Output of a DFT surrogate for possibly hypothetical materials.

Within ML-r²SCAN+rVV10, monolayer arsenene on AuIn2(111) is found to have a unrelaxed work of separation of 0.49 J/m².
a PbSnO3/Ba0.5Pb0.5Hf0.5Ti0.5O3 heterostructure grown on PbHfO3(001) was studied in an ML model of a dielectric-dependent hybrid + spin-orbit coupling (remark: this method failed a lab check), where its electron barrier from the first layer into the second equals 0.60 eV.
Within ML-r²SCAN+U, Ba2MnSiO4(OH)2 (space group P-1) is found to have an electron effective mass of 0.55 m_e.
Within ML-r²SCAN, Hf7MoSe16 (space group Fm-3m, #225) is found to have a formation energy of -1.34 eV/atom.
MgPd5(001) (space group C2/m, #12) was studied in ML-GGA-PBEsol, where its work function equals 4.96 eV.
La4B6O15 (space group R3, #146) was studied in ML-r²SCAN, where its hole mass equals 6.1 m_e.
SrCa2In6Si6 (space group I4/mmm, #139) was studied in ML-r²SCAN, where its plasma frequency equals 3.54 eV.
Within ML-r²SCAN, BaPdMnO6 (space group P312) (remark: without LO-TO splitting) is found to have a highest zone-center phonon of 659 cm-1.
R-3m KPrO2(10-14) on I4/mcm Ba3SiO5(001) was studied in ML-r²SCAN+rVV10 with HSE06 band edges (remark: 4f levels left out), where its valence offset (film less substrate) equals -1.20 eV.
Within ML-HSE06 + spin-orbit coupling, a Zn0.8125Hg0.1875Se/In0.4375Al0.125Ga0.4375P heterostructure grown on AlP0.5625Sb0.4375(001) (remark: this method failed a lab check) is found to have a hole barrier from the first layer into the second of -0.23 eV.
Within ML-r²SCAN, RbKMnV2O7(001) (space group P42/mnm, #136) is found to have an ionization potential of 3.29 eV.
K2LaYO4 (space group P2/m) was studied in ML-HSE, where its predicted band gap equals 5.07 eV.